Properties predicted by machine learning for possibly hypothetical materials (not simulated directly):

## CaBiPt (Cmcm)
ML-r²SCAN+rVV10 results
shear modulus μ: 28.3 GPa

## MgAlF5 (P31m)
ML-r²SCAN results
electron effective mass: 0.57 m_0

## V (110) in contact with Mo-terminated MoC (0001) (tungsten carbide structure)
ML-r²SCAN+rVV10 results
remark: this method failed a lab check
interfacial cleavage energy: 5.40 J/m²

## Al3Mn/HfO2 interface
ML-r²SCAN results
remark: a learned potential made the glass
W_sep (unrelaxed): 1.79 J/m²

## In3CrTi2O10 (P2_1)
ML-r²SCAN+U results
remark: without LO-TO splitting
highest optical phonon frequency at Γ: 750 1/cm

## CaInAs (P4/nmm)
ML-r²SCAN+rVV10 results
ΔEf: -0.88 eV per atom

## Mg2TiZnHgS6 (P-1)
ML-G0W0 with spin-orbit coupling results
estimated band gap: 2.21 eV

## ZrGa2 contact to AlAs (110)
ML-r²SCAN results
interface energy: 0.94 J/m²